BeAg4Ge2S7 (#9) by ML-DD-r2SCANH with spin-orbit coupling => estimated energy gap 2.4 eV